About these data: all values are estimated by a machine-learned model of the named method and are neither calculated nor measured. Some random noise has been added.

In this work, the complex binding energy for neutral pair from neutral constituents (energy released on pairing) for the (Sn_Ge–Mg_Ge) defect complex in quartz-type germanium dioxide at the ML-estimated HSE06 level is 1.36 eV.
Within the ML-estimated HSE06 approximation, the pair dissociation energy (energy needed to split the neutral pair into isolated neutral defects) for the Te-on-S substitution adjacent to Br on the S sublattice in single-layer WS2 takes the value 0.51 eV.
ML-estimated HSE06 predicts the association energy (neutral pair from neutral constituents, positive = bound) for C on O's site next to interstitial vanadium in rutile SnO2 (P42/mnm) to be about 4.21 eV.
The binding energy (positive if they attract) (between neutral defects) obtained with ML-estimated HSE06 for an Au-for-Al substitution neighboring a Co-for-Al substitution in θ-aluminum(III) oxide (C2/m) is about 0.58 eV.
Density functional theory with ML-estimated HSE06 puts the binding energy (positive if they attract) (between neutral defects) for S on O's site next to interstitial Au in rutile GeO2 (P42/mnm) at 0.0 eV.
The ML-estimated HSE06 value of the binding energy of the complex (positive means attraction) for neutral pair from neutral constituents for the S_i–C_O center in baddeleyite (ZrO2) is 2.8 eV.
According to ML-estimated HSE06, the complex binding energy for neutral pair from neutral constituents (energy cost of separating the pair) for the Pt$_{Mo}$-Se$_{S}$ associate in 2H-MoS$_{2}$ equals about 0.22 eV.
The predicted binding energy of the complex for neutral defects (> 0 is attractive) for phosphorus replacing oxygen adjacent to tellurium replacing oxygen in fluorite CeO2, using ML-estimated HSE06, is 1.2 eV.
The short answer is that the ML-estimated HSE06 binding energy of the complex (> 0 is attractive) for neutral pair from neutral constituents for an antimony–titanium defect pair (Sb(O)–Ti(i)) in theta-aluminium oxide is 3.94 eV.
